Estimates, from a fitted model

For each compound: ML-estimated H_V [gigapascals]; ML-estimated volume modulus [GPa]; ML-estimated total thermal conductivity [W/(m K)]; ML-estimated Debye characteristic temperature [K]; ML-estimated mean atomic volume [Å³]
Sc3SiO | 10.2 120 6.5 530 16.1
Zr3GeC2 | 4.12 180 27.0 560 15.0
Cr3Co3Pt3V | 3.53 210 15.6 410 12.8
Zr3SiC | 10.3 150 18.9 430 17.0
BaBi2O4 | 2.69 26 1.63 180 19.1
TaIn2 | 3.23 100 13.0 240 22
CaGa6 | 3.61 58 20.6 280 20
FeSiS (Pca21, no. 29) | 8.5 140 13.0 660 13.3